Approximate values: calculated results with some random noise added.

With exchange and correlation described by approximate r2SCAN with HSE06 band edges, the hole barrier for crystalline WC on amorphous ZrO2 with 4.5 O/nm² between them (remark: a learned potential made the glass; doubtful) is 2.82 eV.
In the case of Pnma Pd3B(010) on Pnma LaInO3(110) (remark: this method failed a lab check: a barrier's change between two metals on one substrate), the hole barrier from approximate r2SCAN+rVV10 with HSE06 band edges is about 2.1 eV.
With exchange and correlation described by approximate r2SCAN with HSE06 band edges, the hole barrier for 3C-SiC (001) contacted by LaPd3 (remark: this method failed its lab check) is 0.92 eV.
Within the approximate r2SCAN with HSE06 band edges approximation, the hole barrier for CdSe (0001) contacted by Ta5Si3 (remark: this method failed its lab check) takes the value about 1.92 eV.
We report the approximate r2SCAN with HSE06 band edges hole barrier for ZnTe (001) contacted by YAu (remark: this method failed its lab check) as about 1.6 eV.
The approximate r2SCAN+rVV10 with HSE06 band edges value of the hole barrier for triclinic In4Sn3O12 (001) covered by TiSi2 (001) (Fddd) (remark: this method failed a lab check: a barrier's change between two metals on one substrate) is about 3.2 eV.
At the approximate r2SCAN with HSE06 band edges level, the hole barrier for AlN (0001) contacted by Lu3Si5 (remark: this method failed its lab check) is 3.49 eV.
Within approximate r2SCAN with HSE06 band edges, the hole barrier for AlGaN2 (10-10) contacted by RhO2 (remark: this method failed its lab check) comes to 1.32 eV.
